A fitted model's guesses for materials that may not exist (not simulated directly)

Li7Pa5O16 [P-1] | ML-r²SCAN+U | formation energy -3.28 eV per atom
Bi2O2S [C2/c], (11-3) surface | ML-r²SCAN | surface energy 0.33 J/m²